About these data: all values are estimated by a machine-learned model of the named method and are neither calculated nor measured. Some random noise has been added.

With the surrogate r2SCAN functional, the best-site segregation energy for La on Si(001) with interstitial Zr at the interface (remark: an idealized interface) works out to -1.1 eV.
The surrogate r2SCAN value of the segregation energy per atom (most stable interface position minus a position inside the semiconductor) for Ag at an interstitial site placed at the amorphous Ho2Si2O7-on-Si(001) interface (remark: an idealized interface; a learned potential made the glass) is -2.47 eV.
The minimum segregation energy (interface minus semiconductor interior, at the most favourable site) that surrogate r2SCAN assigns to substitutional Al on the Si site at the boundary between Si(001) and a film of amorphous Ho2Si2O7 (remark: an idealized interface; a learned potential made the glass) is -0.3 eV.
Surrogate r2SCAN | one Li atom in an interstitial position at the interface of Si(111) with an overlayer of Yb (fcc) (remark: an idealized interface) | interfacial segregation energy | -0.5 eV
Turning to Ni2Si (Co2Si type) on SiGe(001) with an interstitial Al atom at the interface (remark: an idealized interface), the surrogate r2SCAN bulk-to-interface segregation energy amounts to -3.4 eV.
If you need the dopant segregation energy (best interface site relative to the semiconductor interior, negative if the interface is preferred) for the Mn interstitial at the boundary between Si(001) and a film of YGe (CrB type) (remark: an idealized interface), surrogate r2SCAN gives -2.46 eV.
Result for interstitial S at the junction of Mg and SiGe(110) (remark: an idealized interface), surrogate r2SCAN level, segregation energy per dopant atom: about -4.1 eV.
For an interstitial Cl atom placed at the Lu-on-Si(111) interface (remark: an idealized interface), the bulk-to-interface segregation energy at the surrogate r2SCAN level of theory is about -5.1 eV.
Note that the surrogate r2SCAN interface segregation energy (referenced to the dopant inside the semiconductor, negative if the best interface site attracts it) for a single W interstitial at the interface of Pt2Ge (Fe2P type) on Si(111) (remark: an idealized interface) is -2.2 eV.
For the energy of segregation (dopant at the optimal interface site minus dopant in the semiconductor) of S on the Ge sublattice at an interface site in the NiSi/Ge(111) stack (remark: an idealized interface), surrogate r2SCAN yields -2.4 eV.
The entry for substitutional Sb on the Ge site at the Er3Si5/Ge(001) interface (remark: an idealized interface) records the surrogate r2SCAN interfacial segregation energy (energy at the preferred interface site, taking the semiconductor interior as zero) as -1.6 eV.
